Machine-learning estimates, not calculations

| crystal | case | theory | result |
|---|---|---|---|
| ferroelectric orthorhombic hafnium(IV) oxide | Sr–Cu complex (Sr_Hf–Cu_Hf) | estimated hybrid DFT (HSE06) | binding energy of the complex (positive means attraction) for Cu_Hf⁻¹ + Sr_Hf⁰ ⇌ (Cu_Hf–Sr_Hf)⁻¹ 1.57 eV |
| α-aluminum(III) oxide | Sn–B complex (Sn_Al–B_Al) | ML-predicted hybrid DFT (HSE06) | binding energy of the complex (positive means attraction) for B_Al⁰ + Sn_Al⁻¹ ⇌ (B_Al–Sn_Al)⁻¹ 1 eV |
| 4H-carborundum | F–Pt complex (Fᵢ–Pt_Si) | ML-estimated hybrid DFT (HSE06) | binding energy of the complex (positive means attraction) for neutral defects 2.02 eV |
| wurtzite aluminium nitride | Te–Fe complex (Te_N–Fe_Al) | estimated hybrid DFT (HSE06) | binding energy of the complex (positive means attraction) for neutral defects 3.29 eV |